Estimates, from a fitted model

For each compound: ML-estimated enthalpy of formation [eV/at.]; ML-estimated volume per atom [Å³/atom]; ML-estimated θ_D [kelvins]; ML-estimated highest phonon frequency [cm⁻¹]
Co3Si7 -0.32 13.05 586 406
Cr2Al9Ho4 -0.42 18.64 400 346
Mn0.95Zn0.05O -1.99 11.11 502 376
Cs2Ti3O7 -3.05 16.44 350 897
Rb2ZnF4 -2.91 16.98 285 398
AgBCl4 -0.97 23.6 148 796
LiIO2 -1.12 15.32 242 763
Ba2Eu3Zr2S9 -2.25 25.5 262 345